Machine-learning estimates for real and hypothetical materials (not first-principles results).

Pt4Ga3Si in Imm2, (100) surface by an ML model of the study of adsorption in HSE06 (starting from r²SCAN's structures) -> ΔE_O* (HSE06) 0.55 eV
ruthenium ditelluride in Pnnm, F substituting for Te (F_Te) by ML-r²SCAN with HSE06 band edges (remark: further charges may be stable) -> charge-state transition level (+/0) referenced to the VBM 0.12 eV